compound, functional, remark, result
In0.0625Ga0.9375Sb/In0.3125Ga0.6875As0.25Sb0.75 on Al0.9375Ga0.0625Sb(001), ML-HSE06 + SOC, this method failed a lab check, barrier height for electrons going from In0.0625Ga0.9375Sb to In0.3125Ga0.6875As0.25Sb0.75 -0.28 eV
"Zn0.25Cd0.75Se0.3125Te0.6875–In0.125Ga0.875As heterointerface, strained to In0.6875Al0.3125Sb (001)", ML-HSE06 + SOC, this method failed a lab check, barrier height for electrons going from Zn0.25Cd0.75Se0.3125Te0.6875 to In0.125Ga0.875As -0.80 eV
"Al0.75Ga0.25As–Al0.9375Ga0.0625As0.75P0.25 heterointerface, strained to GaAs (110)", ML-HSE06 + SOC, this method failed a lab check, barrier height for electrons going from Al0.75Ga0.25As to Al0.9375Ga0.0625As0.75P0.25 -0.18 eV
Ge0.96875Sn0.03125/Si0.125Ge0.75Sn0.125 on GaAs(001), ML-HSE06 + SOC, this method failed a lab check, barrier height for electrons going from Ge0.96875Sn0.03125 to Si0.125Ge0.75Sn0.125 0.03 eV
Hg0.5625Cd0.4375Se/Zn0.1875Cd0.625Mg0.1875Se on CdSe(001), ML-HSE06 + SOC, this method failed a lab check, barrier height for electrons going from Hg0.5625Cd0.4375Se to Zn0.1875Cd0.625Mg0.1875Se 0.96 eV
"In0.9375Ga0.0625As0.9375Sb0.0625–In0.25Al0.75As0.6875Sb0.3125 heterointerface, strained to GaSb (001)", ML-HSE06 + SOC, this method failed a lab check, barrier height for electrons going from In0.9375Ga0.0625As0.9375Sb0.0625 to In0.25Al0.75As0.6875Sb0.3125 1.04 eV
GaAs0.625P0.375/Si0.625Ge0.25Bi0.125 on Si(001), ML-HSE06 + SOC, this method failed a lab check, barrier height for electrons going from GaAs0.625P0.375 to Si0.625Ge0.25Bi0.125 -0.40 eV
"GaAs–Al0.75Ga0.25As0.0625P0.9375 heterointerface, strained to GaAs (110)", ML-HSE06 + SOC, this method failed a lab check, barrier height for electrons going from GaAs to Al0.75Ga0.25As0.0625P0.9375 -0.06 eV
"InAs–In0.5Al0.5As0.8125Sb0.1875 heterointerface, strained to GaSb (001)", ML-HSE06 + SOC, this method failed a lab check, barrier height for electrons going from InAs to In0.5Al0.5As0.8125Sb0.1875 0.64 eV
"In0.375Ga0.625As–Al0.1875Ga0.8125As0.75P0.25 heterointerface, strained to Si0.0625Ge0.9375 (001)", ML-HSE06 + SOC, this method failed a lab check, barrier height for electrons going from In0.375Ga0.625As to Al0.1875Ga0.8125As0.75P0.25 0.57 eV
"In0.4375Ga0.5625As–ZnSe0.4375Te0.5625 heterointerface, strained to InP (001)", ML-HSE06 + SOC, this method failed a lab check, barrier height for electrons going from In0.4375Ga0.5625As to ZnSe0.4375Te0.5625 0.94 eV
"Ge–AlAs0.5P0.5 heterointerface, strained to Si (001)", ML-HSE06 + SOC, this method failed a lab check, barrier height for electrons going from Ge to AlAs0.5P0.5 -0.38 eV
"In0.75Ga0.25As0.75Sb0.25–In0.4375Ga0.5625As0.5Sb0.5 heterointerface, strained to InAs (001)", ML-HSE06 + SOC, this method failed a lab check, barrier height for electrons going from In0.75Ga0.25As0.75Sb0.25 to In0.4375Ga0.5625As0.5Sb0.5 0.28 eV
"In0.8125Ga0.1875As0.9375P0.0625–In0.125Al0.875Sb heterointerface, strained to InP (110)", ML-HSE06 + SOC, this method failed a lab check, barrier height for electrons going from In0.8125Ga0.1875As0.9375P0.0625 to In0.125Al0.875Sb 0.77 eV
"Al0.5Ga0.5As–AlP heterointerface, strained to In0.125Al0.875As (001)", ML-HSE06 + SOC, this method failed a lab check, barrier height for electrons going from Al0.5Ga0.5As to AlP -0.67 eV
In0.3125Al0.375Ga0.3125As/In0.0625Al0.3125Ga0.625P on AlAs0.875P0.125(110), ML-HSE06 + SOC, this method failed a lab check, barrier height for electrons going from In0.3125Al0.375Ga0.3125As to In0.0625Al0.3125Ga0.625P 0.07 eV
"AlAs0.5P0.5–Al0.25Ga0.75As0.0625P0.9375 heterointerface, strained to GaP (001)", ML-HSE06 + SOC, this method failed a lab check, barrier height for electrons going from AlAs0.5P0.5 to Al0.25Ga0.75As0.0625P0.9375 0.43 eV
"GaAs0.4375Sb0.5625–ZnSe0.625Te0.375 heterointerface, strained to InP (110)", ML-HSE06 + SOC, this method failed a lab check, barrier height for electrons going from GaAs0.4375Sb0.5625 to ZnSe0.625Te0.375 0.13 eV
"In0.6875Ga0.3125As–Al0.75Ga0.25As0.1875Sb0.8125 heterointerface, strained to GaAs0.4375Sb0.5625 (110)", ML-HSE06 + SOC, this method failed a lab check, barrier height for electrons going from In0.6875Ga0.3125As to Al0.75Ga0.25As0.1875Sb0.8125 0.96 eV
"In0.5625Ga0.4375As–In0.1875Al0.8125As0.5Sb0.5 heterointerface, strained to InP (001)", ML-HSE06 + SOC, this method failed a lab check, barrier height for electrons going from In0.5625Ga0.4375As to In0.1875Al0.8125As0.5Sb0.5 0.98 eV
Si0.3125Ge0.6875/Si0.875Ge0.125 on In0.3125Al0.6875P(001), ML-HSE06 + SOC, this method failed a lab check, barrier height for electrons going from Si0.3125Ge0.6875 to Si0.875Ge0.125 -0.52 eV
Al0.875Ga0.125Sb/AlAs0.75Sb0.25 on GaSb(001), ML-HSE06 + SOC, this method failed a lab check, barrier height for electrons going from Al0.875Ga0.125Sb to AlAs0.75Sb0.25 -0.53 eV
"Al0.125Ga0.875As0.25P0.75–In0.125Al0.875As heterointerface, strained to GaAs (001)", ML-HSE06 + SOC, this method failed a lab check, barrier height for electrons going from Al0.125Ga0.875As0.25P0.75 to In0.125Al0.875As 0.02 eV
"InAs–In0.75Al0.125Ga0.125As0.75Sb0.25 heterointerface, strained to AlAs0.4375Sb0.5625 (110)", ML-HSE06 + SOC, this method failed a lab check, barrier height for electrons going from InAs to In0.75Al0.125Ga0.125As0.75Sb0.25 0.26 eV
"Si0.625Ge0.375–Si0.0625Ge0.9375 heterointerface, strained to Si (001)", ML-HSE06 + SOC, this method failed a lab check, barrier height for electrons going from Si0.625Ge0.375 to Si0.0625Ge0.9375 0.24 eV
"In0.875Ga0.125As–In0.8125Ga0.1875As heterointerface, strained to InP (001)", ML-HSE06 + SOC, this method failed a lab check, barrier height for electrons going from In0.875Ga0.125As to In0.8125Ga0.1875As 0.02 eV
"Al0.375Ga0.625As–AlSb heterointerface, strained to InP (001)", ML-HSE06 + SOC, this method failed a lab check, barrier height for electrons going from Al0.375Ga0.625As to AlSb 0.32 eV
Si0.75Ge0.21875Sn0.03125/Si0.625Ge0.375 on Si0.90625Ge0.09375(001), ML-HSE06 + SOC, this method failed a lab check, barrier height for electrons going from Si0.75Ge0.21875Sn0.03125 to Si0.625Ge0.375 0.07 eV
"AlSb–In0.5Al0.5As0.625Sb0.375 heterointerface, strained to Zn0.125Cd0.875Se (001)", ML-HSE06 + SOC, this method failed a lab check, barrier height for electrons going from AlSb to In0.5Al0.5As0.625Sb0.375 -0.48 eV
Zn0.375Cd0.625Se/InP on GaAs0.375Sb0.625(110), ML-HSE06 + SOC, this method failed a lab check, barrier height for electrons going from Zn0.375Cd0.625Se to InP 0.06 eV
"In0.625Ga0.375As0.1875P0.8125–Hg0.625Cd0.375S heterointerface, strained to GaAs (001)", ML-HSE06 + SOC, this method failed a lab check, barrier height for electrons going from In0.625Ga0.375As0.1875P0.8125 to Hg0.625Cd0.375S -1.03 eV
"Al0.8125Ga0.1875Sb–In0.3125Ga0.6875As heterointerface, strained to GaSb (001)", ML-HSE06 + SOC, this method failed a lab check, barrier height for electrons going from Al0.8125Ga0.1875Sb to In0.3125Ga0.6875As -1.31 eV